Output of a DFT surrogate for possibly hypothetical materials

Calculations on CuCeTlS3 (space group Cmcm) with ML-r²SCAN yield a low-frequency dielectric constant of 24.
Calculations on LiCaMgAlS4 (space group Pc) with ML-HSEsol yield a low-frequency dielectric constant of 7.
With ML-r²SCAN, we obtain for Ni3Fe2Ga4O12 (space group I-42d) a low-frequency dielectric constant of 13.
With ML-r2SCAN and HSE06, we obtain for BaH2 (space group Pnma) a low-frequency dielectric constant of 11.
With ML-r2SCAN+U and HSE06, we obtain for MnSr2Ge2O7 melilite a low-frequency dielectric constant of 10.
Calculations on SrBSbCl3O2 (space group Cm) with ML-r²SCAN yield a low-frequency dielectric constant of 10.
Calculations on RhNb3O6 (space group R-3) with ML-HSE yield a low-frequency dielectric constant of 18.
Calculations on MnY4S7 (space group Cm) with ML-r2SCAN and HSE06 yield a low-frequency dielectric constant of 27.